At the ML-r2SCAN meta-GGA level, CaB₂TeO₆ [P1] shows a high-frequency dielectric constant of 3.5.
According to ML-HSE06 hybrid DFT, Ba₂SrSO₆ [Fm-3m] has a high-frequency dielectric constant of 3.5.
According to ML-HSE06+D3, Fe2PbSe3S2 [P-1] has an estimated VBM–CBM gap of 1.0 eV.
According to ML-r²SCAN+rVV10, Al₂Si₄O₁₁ [P-1] (T = 300 K) has a lattice contribution to thermal conductivity in the isotopically pure limit of 8 W/(m·K).
At the ML-r2SCAN meta-GGA level, the neutral point defect V_Ti in Ti₃Si₄ [Cmcm] (Ti-rich growth conditions) shows an E_f of 2.8 eV.
According to ML-r2SCAN meta-GGA, Sr3Sn [Pm-3m] has a Drude plasma frequency of 0.8 eV.
At the ML-r²SCAN0 level, PbAsF7 [P21/m] (remark: without LO-TO splitting) shows a highest optical phonon frequency at Γ of 724 cm^-1.
At the ML-r²SCAN+rVV10 level, bilayer YCBr (remark: this method failed a lab check) shows an ideal work of separation of 0.23 J m⁻².